Estimates for ideal, clean interfaces

Q: What does surrogate r²SCAN+rVV10 give for Fm-3m LiI(111) on P212121 Ag2SiO3(001)?
A: The work of interfacial separation is 0.99 J m-2.

Q: What does surrogate r²SCAN+rVV10 give for Na<sub>3</sub>P (10-10) (P6<sub>3</sub>/mmc) on a SnWO<sub>4</sub> (010) (Pnna) substrate?
A: The work of interfacial separation is 1.05 J m-2.